Surrogate-model predictions for real and hypothetical materials (not calculations)

## TiZnGeSi (P4/nmm)
ML-r2SCAN meta-GGA results
imaginary relative permittivity (2nk) at 633 nm: 28